interface of In<sub>0.4375</sub>Al<sub>0.4375</sub>Ga<sub>0.125</sub>P<sub>0.625</sub>Sb<sub>0.375</sub> with AlAs, coherently strained to (001)-oriented In<sub>0.375</sub>Ga<sub>0.625</sub>As / ML-HSE06 + spin-orbit coupling (remark: this method failed a lab check) / hole barrier from the first layer into the second 0.56 eV
CrTiO<sub>4</sub>(211) in I4<sub>1</sub>/amd / ML-r²SCAN+U / surface energy 0.84 J/m2
trigonal Sm<sub>2</sub>O<sub>2</sub>S(0001)/trigonal ZrS<sub>2</sub>(0001) heterostructure / ML-r²SCAN+rVV10 with HSE06 band edges (remark: 4f levels left out) / valence offset (film less substrate) 0.89 eV
interface of Sr<sub>x</sub>Ca<sub>1−x</sub>SnO<sub>3</sub> (x = 0.5) with Ba<sub>x</sub>Ca<sub>1−x</sub>GeO<sub>3</sub> (x = 0.5), coherently strained to (001)-oriented SrSn<sub>0.5</sub>Ti<sub>0.5</sub>O<sub>3</sub> / an ML model of a dielectric-dependent hybrid + spin-orbit coupling (remark: this method failed a lab check) / electron barrier from the first layer into the second -2.07 eV
Zr<sub>3</sub>WMn<sub>5</sub>(011) in Cmcm / ML-DFT (r2SCAN) / work function 3.57 eV
Ba<sub>2</sub>Sb<sub>6</sub>O<sub>13</sub> in C2/m, Ba interstitial migration, ion charge: 2, path: the easiest / ML-r²SCAN+U on a learned potential's paths / migration barrier 1.96 eV
ordered Fe<sub>2</sub>Ge<sub>0.5</sub>Si<sub>0.5</sub>(100) in P4/nmm / ML-DFT (PBEsol) / surface energy 2.13 J/m2
amorphous Si32Ti21Se47 / ML-r²SCAN with HSE06's shift (remark: a learned potential made the glass; this method failed a lab check) / estimated Tauc gap 1.78 eV
RaSrPo<sub>2</sub> in R-3m / ML-DFT (r2SCAN) / mean electron mass 0.34 m_e
AgCdBeAlS<sub>4</sub> in Pc / ML-r²SCAN+rVV10 / mean electron mass 0.265 m_e
non-crystalline Sn<sub>0.54</sub>Zr<sub>0.24</sub>In<sub>0.15</sub>Ga<sub>0.07</sub>O<sub>x</sub> / ML-r²SCAN+rVV10 (remark: a learned potential made the glass) / formation energy -2.23 eV/atom
IrGa contact to GaN(10-10) / ML-DFT (r2SCAN) / interface energy 1.24 J/m²
a-B<sub>0.8</sub>Y<sub>0.2</sub>O<sub>1.5</sub>/GaN / ML-r²SCAN with hybrid band edges (remark: a learned potential made the glass; this method failed a lab check) / electron barrier 3.77 eV
V<sub>4</sub>AuInC<sub>2</sub> in P-6m2 / ML-DFT (r2SCAN) / energy of formation -0.43 eV/atom
chlorine in gold at 600 K / ML-DFT (r2SCAN) / free energy of segregation to grain boundaries -0.53 eV
film of cubic Ag(110) on tetragonal BaCu<sub>2</sub>O<sub>2</sub>(100) / ML-r²SCAN+rVV10 with HSE06 band edges (remark: this method failed a lab check) / electron barrier 1.18 eV